{"formula": "film of Co₃Mg on a-HfSiO₄, with 7 O/nm² at the interface", "xc": "ML-DFT-r2SCAN", "remark": "a learned potential made the glass", "work of separation W_sep without relaxation [J/m²]": 2.21}
{"formula": "film of crystalline TaWC₂ on a-HfO₂", "xc": "ML-DFT-r2SCAN", "remark": "a learned potential made the glass", "work of separation W_sep without relaxation [J/m²]": 1.84}
{"formula": "film of Ru₃Re on a-HfO₂", "xc": "ML-DFT-r2SCAN", "remark": "a learned potential made the glass", "work of separation W_sep without relaxation [J/m²]": 2.07}
{"formula": "film of crystalline HfTiC₂ on a-ZrO₂, with 4.5 O/nm² at the interface", "xc": "ML-DFT-r2SCAN", "remark": "a learned potential made the glass", "work of separation W_sep without relaxation [J/m²]": 4.36}
{"formula": "film of Tc₃Pb on a-HfO₂", "xc": "ML-DFT-r2SCAN", "remark": "a learned potential made the glass", "work of separation W_sep without relaxation [J/m²]": 0.44}
{"formula": "crystalline NbC on amorphous SiO2", "xc": "ML-DFT-r2SCAN", "remark": "a learned potential made the glass", "work of separation W_sep without relaxation [J/m²]": 0.87}
{"formula": "film of Cd₃Hf on a-HfO₂, with 2 O/nm² at the interface", "xc": "ML-DFT-r2SCAN", "remark": "a learned potential made the glass", "work of separation W_sep without relaxation [J/m²]": 2.73}
{"formula": "film of VPb on a-ZrO₂", "xc": "ML-DFT-r2SCAN", "remark": "a learned potential made the glass", "work of separation W_sep without relaxation [J/m²]": 0.57}